CaLa4ThO8(NO3)2 (P-1) by ML-hybrid DFT (HSE06) → estimated band gap E_g 3.41 eV